Estimates only: a machine-learned model predicted what each named method would give, and no value below is a calculation or measurement. Some random noise has been added.

Here the relaxed work of adhesion for MgO(110) (rock salt structure) coated with Rh(111), with 12.1 Si atoms per square nanometre at the boundary (remark: not checked against measurements) is given by estimated r2SCAN as about 1.8 J/m².
The estimated HSE06 neutral-interstitial binding energy for the B2V cluster in Ge with Nb at an interstitial site attached is about 4.52 eV.
We report the estimated HSE06 interstitial-to-cluster binding energy for the defect in germanium made by adding the Ta interstitial to a vacant site bordered by four Bi in substitutional positions (remark: all defects neutral) as 0.86 eV.
As for P on the O sublattice and the C interstitial side by side in La2O3 (P-3m1) (remark: all defects neutral), the defect-pair binding energy with estimated HSE06 comes out at 1.70 eV.
For the binding energy (energy released when two neutral defects form a neutral pair) for interstitial H and O on the N sublattice side by side in β-Si3N4, the estimated HSE06 value is about 1.3 eV.
The estimated HSE06 prediction for the binding energy (cost of moving the two defects far apart, all species neutral) of a defect pair in monolayer WSe2 with substitutional Mg on the W site next to one Sb atom in place of a host Se atom is about 1.0 eV.
We report the estimated r2SCAN minimum segregation energy (interface minus semiconductor interior, at the most favourable site) for the As_Ge substitutional defect placed at the Zr5Ge3-on-Ge(110) interface (remark: an idealized interface) as -1.5 eV.
